Properties predicted by machine learning for possibly hypothetical materials:

ML-r²SCAN with hybrid band edges run on interface between a-Tm₀.₈Zr₀.₂O₁.₆ and 4H-SiC (remark: a learned potential made the glass; this method failed a lab check; 4f levels left out) finished: electron barrier = 0.20 eV
ML-r²SCAN with hybrid band edges run on interface between a-ScN and single-layer MoTe₂ (remark: a learned potential made the glass; this method failed a lab check) finished: electron barrier = 0.86 eV
ML-r²SCAN with hybrid band edges run on interface between a-P₀.₇Zr₀.₃ON₀.₄₃ and 4H-SiC (remark: a learned potential made the glass; this method failed a lab check) finished: electron barrier = 1.98 eV
ML-r²SCAN with hybrid band edges run on interface between a-Hf₀.₈Tb₀.₂O₁.₉ and GaN (remark: a learned potential made the glass; this method failed a lab check; 4f levels left out) finished: electron barrier = 1.82 eV
ML-r²SCAN with hybrid band edges run on amorphous Lu1O1.29N0.14 on Si (remark: a learned potential made the glass; this method failed a lab check) finished: electron barrier = 1.52 eV
ML-r²SCAN with hybrid band edges run on interface between a-GaVO₄ and GaN (remark: a learned potential made the glass; this method failed a lab check) finished: electron barrier = 1.08 eV
ML-r²SCAN with hybrid band edges run on interface between a-Ca₂Sc₂O₅ and single-layer WSe₂ (remark: a learned potential made the glass; this method failed a lab check) finished: electron barrier = 2.74 eV
ML-r²SCAN with hybrid band edges run on interface between a-Zr₀.₇Si₀.₃O₁.₂₂N₀.₅₂ and Ge (remark: a learned potential made the glass; this method failed a lab check) finished: electron barrier = 1.85 eV
ML-r²SCAN with hybrid band edges run on interface between a-SmErO₃ and Si₃Ge (remark: a learned potential made the glass; this method failed a lab check; 4f levels left out) finished: electron barrier = 1.80 eV
ML-r²SCAN with hybrid band edges run on amorphous Al1O0.91N0.39 on monolayer MoTe2 (remark: a learned potential made the glass; this method failed a lab check) finished: electron barrier = 1.29 eV
ML-r²SCAN with hybrid band edges run on interface between a-Al₀.₉La₀.₁O₁.₅ and single-layer WS₂ (remark: a learned potential made the glass; this method failed a lab check) finished: electron barrier = 2.18 eV
ML-r²SCAN with hybrid band edges run on interface between a-Al₀.₅Pr₀.₅O₁.₂₉N₀.₁₄ and GaN (remark: a learned potential made the glass; this method failed a lab check; 4f levels left out) finished: electron barrier = 1.79 eV